| formula | functional | remark | ΦBn [eV] |
|---|---|---|---|
| CoSi on SiGe(001) | ML-r2SCAN with HSE06 band edges | this method failed a lab check | 0.8 |
| Zr2Rh/Si(110) interface, with N segregation | ML-r2SCAN with HSE06 band edges | this method failed a lab check | 0.4 |
| MgPd/Si(001) interface | ML-r2SCAN with HSE06 band edges | this method failed a lab check | 0.5 |
| NiSi on H-terminated diamond(001) | ML-r2SCAN with HSE06 band edges | this method failed a lab check | 4.9 |